Estimates from a network trained on simulations for real and hypothetical materials (not calculations).

At the ML-DFT (r2SCAN) level, Fe₃Zr in contact with amorphous ZrO₂, with 4.5 interfacial O atoms per nm² (remark: a learned potential made the glass) shows a work of adhesion Wad for rigid separation of 3.66 J/m2.
According to ML-DFT (r2SCAN), HfNi2Si2 on AlGaAs2(110) has a specific interfacial energy of 1.23 J/m2.
According to ML-DFT (r2SCAN), Ag₄(SeO₄)Te [P2₁3, cubic] has an ion-clamped dielectric constant of 7.05.
At the ML-RPBE level, the (103) surface of CaMn2As2 [I4/mmm] shows an E_ads(N) from RPBE of 0.89 eV.
At the ML-DFT (r2SCAN) level, NiCu4Al5 [C2/m] shows an intrinsic resistivity at 300 K of 5.3 μΩ·cm.
At the ML-r2SCAN+D4 level, a (1 0 0)-oriented surface of ZrNbS₄ [C2/m, monoclinic] shows a workfunction of 5.45 eV.
According to ML-HSE06+D3, Cd2HgSe2S [Cmc21] has a predicted VBM–CBM gap of 1.26 eV.
According to ML-DFT (r2SCAN), Ba₃PdGa₂ [P-3m1, trigonal] has an enthalpy of formation of -0.44 eV atom⁻¹.